Estimates, from a fitted model

# ML-estimated band gap [eV]; ML-estimated thermal conductivity [W/(m K)]; ML-estimated bulk modulus [GPa]; ML-estimated highest phonon frequency [meV]
Sn0.1Ge0.9Se (Pnma) 1.09 1.1 33.7 29.3
LaAgS3 1.84 0.8 62 44.6
CsSbSe6 (P21/c, monoclinic) 1.59 0.53 13.9 33.7
Gd6Y5Al3Mo3O30 3.14 1.6 137 107
Cs4Co0.3Hg0.7Se4HO0.5 1.56 0.40 15.1 114
Be2.7Zn0.3P2 1.60 11 95 78.9
RuInS 0.63 4.0 109 46.9
CrH4Cl0.2I1.8O2 2.35 1.4 16.1 342